Estimates for ideal, clean interfaces

surrogate r2SCAN+rVV10 gives the cubic ZnS (100)/WS2 (0001) interface an interfacial work of separation of 0.31 J/m2. surrogate r2SCAN+rVV10 gives the Ir (111)/NdS (100) interface an interfacial work of separation of 2.76 J/m2.